Estimated by a model fitted to DFT

{"formula": "β-Ga2O3", "sg": "C2/m", "case": "Mo on Ga's site next to a vacancy of Ga", "xc": "ML-predicted HSE06", "remark": "shallow levels aren't counted", "transition level above valence band (-1/-2) [eV]": 2.91}
{"formula": "crystalline InGaZnO4, with Ga and Zn ordered in rows", "case": "Hf replacing a Zn atom paired with the Zn vacancy", "xc": "ML-HSE06", "remark": "shallow levels aren't counted", "thermodynamic charge transition level (+2/+1) from the valence band [eV]": 0.48}